Surrogate-model predictions

baddeleyite (zirconium(IV) oxide), N–C complex (N_O–Cᵢ)
functional: surrogate HSE06
pair binding energy (positive = bound) for N_O³⁺ + Cᵢ⁴⁺ -> (N_O-Cᵢ)⁷⁺: -1.23 eV